Machine-learning estimates for materials that may not exist.

| formula | space group | theory | B0 [GPa] |
|---|---|---|---|
| Rb2LiBiCl6 | Fm-3m | ML-r²SCAN+rVV10 | 25.8 |
| Li1 S5 Sc4 | I4, #79 | ML-r²SCAN+rVV10 | 90 |
| Bi9 Ir9 Nd3 Pd3 Sb16 | P-1, #2 | ML-r²SCAN+rVV10 | 116 |
| Co1 Gd2 O12 Sr2 Te2 | R-3, #148 | ML-r²SCAN+U | 127 |